Approximate values: calculated results with some random noise added.

We consider the C-vacancy pair (C<sub>B</sub>–V<sub>B</sub>) in boron nitride (F-43m, No. 216), for which the approximate HSE06 E<sub>b</sub> (E<sub>F</sub> = E<sub>v</sub> + E<sub>g</sub>/2, energy released on pairing) is 2.1 eV.
This section concerns interstitial bromine at the interface of GaP grown on (001)-oriented silicon (1.69×10¹⁴ cm⁻²), whose ΔE<sub>seg</sub> (GaP bulk → interface) in approximate r2SCAN is -0.38 eV.
For a system consisting of the aluminum impurity occupying silicon site 1 in plane 2, surrounded by 4 Si, at an amorphous Ti<sub>0.50</sub>Si<sub>0.50</sub> contact on silicon (sample 14), the approximate r2SCAN (VASP, relaxed) segregation energy with respect to a bulk site is about -0.98 eV.
Turning to MoTe2 on Sb2Te3 (remark: this method failed a lab check: barrier for holes), the approximate r2SCAN+rVV10 with HSE06 band edges valence band offset E<sub>v</sub>(Sb<sub>2</sub>Te<sub>3</sub>) − E<sub>v</sub>(MoTe<sub>2</sub>) amounts to 0.2 eV.
For Mo hopping between interstitial positions in 3C-silicon carbide (F-43m, No. 216, 1+ charge state, unpaired electrons: 1), the 3D migration energy barrier E<sub>m</sub> expected from approximate r2SCAN is about 1.71 eV.
Approximate r2SCAN puts the Q<sub>d</sub> for Ga migration by the vacancy mechanism in Rh (Fm-3m, fcc, on Rh's site, paired with a vacancy of Rh) at about 3.53 eV.
Applied to the copper(100)/monolayer platinum diselenide contact (remark: this method failed a lab check: a barrier's change between two contacts, against spectra), approximate r2SCAN+rVV10 with HSE06 band edges gives the Φ<sub>Bp</sub> as about 1.0 eV.
The approximate HSE06 + spin-orbit coupling prediction for the valence band offset E<sub>v</sub>(GaAs<sub>0.4375</sub>P<sub>0.5625</sub>) − E<sub>v</sub>(In<sub>0.375</sub>Al<sub>0.625</sub>P) of the GaAsP (P content 56.25%)/InAlP (In content 37.5%) heterojunction, coherently strained to (001)-oriented GaP is 0.37 eV.
As for crystalline Nb<sub>3</sub>Pt in contact with hafnium silicate, with 4.5 interfacial O atoms per nm² (remark: a learned potential made the glass), the unrelaxed W<sub>sep</sub> with approximate r2SCAN comes out at 2.71 J/m2.
Property: 3D migration energy barrier E<sub>m</sub>; system: Ta hopping between interstitial positions in zincblende boron nitride (F-43m, No. 216, 2+ charge state, unpaired electrons: 1); approximate r2SCAN value: 1.85 eV.
If you need the Q<sub>d</sub> for Sn migration by the vacancy mechanism in Ti (P63/mmc, hcp, on Ti's site, paired with a vacancy of Ti), approximate r2SCAN gives 3.12 eV.
